A (11-20) slab of AlGaAsP [#160] (from the bulk band edges) was studied in ML-r2SCAN+rVV10, where its electron affinity (EA) equals 3.79 eV.

A (011) slab of Cs2SnGeTe4 [#14] (from the bulk band edges) was studied in ML-HSE06, where its electron affinity (EA) equals 2.75 eV.

Within ML-HSE06, the (110) surface of Sr2ZnF6 [P21/c] (from the bulk band edges) is found to have an electron affinity (EA) of 0.91 eV.

Within ML-r²SCAN, a (100) slab of SrMg2Ti2O7 [#44] (from the bulk band edges) is found to have an electron affinity (EA) of 2.61 eV.

A (110) slab of CdSiAs2 [#122] (from the bulk band edges) was studied in ML-HSE06, where its electron affinity (EA) equals 3.91 eV.

The (100) surface of Y2TiO5 [Cmcm] (from the bulk band edges) was studied in ML-HSE06, where its electron affinity (EA) equals 1.59 eV.

Within ML-r²SCAN, a (111) slab of MnZrF6 [#2] (from the bulk band edges) is found to have an electron affinity (EA) of 3.29 eV.

A (11-1) slab of TeS2 [#5] (from the bulk band edges) was studied in ML-HSE06, where its electron affinity (EA) equals 3.77 eV.

Within ML-r2SCAN+rVV10, a (10-1) slab of ReSbO2F8 [#14] (from the bulk band edges) is found to have an electron affinity (EA) of 6.19 eV.

The (2-11) surface of ScN [P1] (from the bulk band edges) was studied in ML-r²SCAN, where its electron affinity (EA) equals 2.72 eV.

Within ML-HSE06, a (001) slab of BaLa4As6 [#15] (from the bulk band edges) is found to have an electron affinity (EA) of 2.41 eV.

A (131) slab of IrSc2TeO8 [#65] (from the bulk band edges) was studied in ML-r2SCAN+U, where its electron affinity (EA) equals 5.62 eV.